ML estimates for known or invented materials

According to ML-DFT-r2SCAN, Ca2Mg2MoO5 (space group P4/mmm, no. 123) has a speed of longitudinal sound waves of 8.0 km s⁻¹.